# A fitted model's guesses for known or invented materials

[ML-r2SCAN+rVV10 with HSE06 band edges] P6/mmm ZrB2(0001) on P-3m1 SnSe2(0001) (remark: this method failed a lab check): electron barrier = 0.2 eV
[ML-r2SCAN+rVV10 with HSE06 band edges] Rh(100) (Fm-3m)/Rb2PtCl6(111) (Fm-3m) contact (remark: this method failed a lab check): electron barrier = 0.5 eV
[ML-r2SCAN+rVV10 with HSE06 band edges] TiRu(100) (Pm-3m)/PbTe(100) (Fm-3m) contact (remark: this method failed a lab check): electron barrier = -0.1 eV
[ML-r2SCAN+rVV10 with HSE06 band edges] MoGe2(001) (Pnma)/BAs(111)B (F-43m) contact, coincidence cell 2 (remark: this method failed a lab check): electron barrier = 1.4 eV
[ML-r2SCAN+rVV10 with HSE06 band edges] Re(0001) (P63/mmc)/YAlO3(001) (Pnma) contact, coincidence cell 2 (remark: this method failed a lab check): electron barrier = 3.2 eV
[ML-r2SCAN+rVV10 with HSE06 band edges] Co2FeSi(110) (Fm-3m)/SrCN2(01-12) (R-3m) contact (remark: this method failed a lab check): electron barrier = 1.9 eV
[ML-r2SCAN+rVV10 with HSE06 band edges] NdHg(100) (Pm-3m)/AgGaSe2(110) (I-42d) contact, coincidence cell 2 (remark: this method failed a lab check; 4f levels left out): electron barrier = 0.0 eV
[ML-r2SCAN+rVV10 with HSE06 band edges] P63/mmc Mg(0001) on F-43m GaSb(100) (remark: this method failed a lab check): electron barrier = 0.5 eV